Ti₃SnO₈ (space group Cmmm), Ti–Sn exchange defect, charge: 0 | ML-r2SCAN+U | energy to exchange two nearby atoms: -0.29 eV
Nd₃TlC (space group Pm3̄m), Tl–Nd exchange defect, charge: 0 | ML-r2SCAN | energy to exchange two nearby atoms: 3.93 eV
monoclinic Pt₃Si, Pt–Si exchange defect, charge: 0 | ML-r2SCAN | energy to exchange two nearby atoms: 2.08 eV
strontium zirconate (space group Pbam), Sr–Zr exchange defect, charge: 0 | ML-r2SCAN | energy to exchange two nearby atoms: 3.39 eV
Ba₂Sr₂Ag₃ (space group C2/m), Ba–Ag exchange defect, charge: 0 | ML-r2SCAN | energy to exchange two nearby atoms: 1.47 eV
Ni₂Rh₄Sn₂B (space group I4/mmm), Ni–Rh exchange defect, charge: 0 | ML-r2SCAN | energy to exchange two nearby atoms: 0.12 eV
calcium orthostannate (space group P2₁/c), Ca–Sn exchange defect, charge: 0 | ML-r2SCAN | energy to exchange two nearby atoms: 1.82 eV
ordered BeS₀.₆Se₀.₄ (space group I4̄m2), Be–S exchange defect, charge: 0 | ML-r2SCAN | energy to exchange two nearby atoms: 8.74 eV
germanium nitride (space group P6₃/m), N–Ge exchange defect, charge: 0 | ML-r2SCAN | energy to exchange two nearby atoms: 8.62 eV
Li₂MgSnSe₄ (space group Pmn2₁), Li–Mg exchange defect, charge: 0 | ML-r2SCAN | energy to exchange two nearby atoms: 0.39 eV
SnMn₇Te₈ (space group R3m), Mn–Sn exchange defect, charge: 0 | ML-r2SCAN+rVV10 | energy to exchange two nearby atoms: 0.32 eV
TlAcTeO6 (space group I4/m), Te and Tl on each other's sites, charge: 0 | ML-r2SCAN | energy to exchange two nearby atoms: 2.28 eV
CrFe₂SnC (space group C2/m), Fe–Sn exchange defect, charge: 0 | ML-r2SCAN | energy to exchange two nearby atoms: 2.58 eV
manganese uranate (space group Cmmm), U–Mn exchange defect, charge: 0 | ML-r2SCAN+U | energy to exchange two nearby atoms: 1.42 eV
BiMg₂Se₃F (space group P2₁/m), Mg–Bi exchange defect, charge: 0 | ML-r2SCAN | energy to exchange two nearby atoms: 1.17 eV
ZrO(NO₂)₂ (space group Imm2), Zr–N exchange defect, charge: 0 | ML-r2SCAN+rVV10 | energy to exchange two nearby atoms: 3.39 eV
NbVBi (space group Pnma), Nb and V on each other's sites, charge: 0 | ML-r2SCAN | energy to exchange two nearby atoms: 0.40 eV
Zn6Cd4Ga5Ag5Te20 (space group P3m1), Ag and Zn on each other's sites, charge: 0 | ML-r2SCAN+rVV10 | energy to exchange two nearby atoms: -0.16 eV
Pu₃Ni₆Ge₇Ru (space group P4mm), Ru–Ge exchange defect, charge: 0 | ML-r2SCAN | energy to exchange two nearby atoms: 1.40 eV
B₇AlP₈ (space group F4̄3m), Al–B exchange defect, charge: 0 | ML-r2SCAN | energy to exchange two nearby atoms: 1.96 eV
Cd4V2O9 (space group P21), V and Cd on each other's sites, charge: 0 | ML-r2SCAN | energy to exchange two nearby atoms: 2.42 eV
K₆Tl₂Sb₃ (space group C2/c), Sb–K exchange defect, charge: 0 | ML-r2SCAN+rVV10 | energy to exchange two nearby atoms: 1.90 eV
Co₂NbBr₆ (space group P3̄1m), Co–Nb exchange defect, charge: 0 | ML-r2SCAN | energy to exchange two nearby atoms: 1.87 eV
YCu₃I₆ (space group Pmn2₁), I–Y exchange defect, charge: 0 | ML-r2SCAN+rVV10 | energy to exchange two nearby atoms: 3.36 eV
In₅PdSb₃ (space group P6₃/mcm), Pd–Sb exchange defect, charge: 0 | ML-r2SCAN | energy to exchange two nearby atoms: 1.07 eV
Au₂GeSe₄ (space group Pnma), Ge–Au exchange defect, charge: 0 | ML-r2SCAN | energy to exchange two nearby atoms: 0.99 eV
CoNb₃N₆ (space group P6₃22), Co–Nb exchange defect, charge: 0 | ML-r2SCAN | energy to exchange two nearby atoms: 1.63 eV
Cs₅Te₃ (space group I4/m), Cs–Te exchange defect, charge: 0 | ML-r2SCAN+rVV10 | energy to exchange two nearby atoms: 2.50 eV
Ni2GeO4 (space group Fd-3m), Ge and Ni on each other's sites, charge: 0 | ML-r2SCAN+U | energy to exchange two nearby atoms: 2.65 eV
Mn2Ge3 (space group P-3m1), Ge and Mn on each other's sites, charge: 0 | ML-r2SCAN | energy to exchange two nearby atoms: 1.64 eV
tin niobate (space group C2/c), Sn–Nb exchange defect, charge: 0 | ML-r2SCAN | energy to exchange two nearby atoms: 1.82 eV
CuZn₃ (space group Im3̄), Zn–Cu exchange defect, charge: 0 | ML-r2SCAN | energy to exchange two nearby atoms: 0.44 eV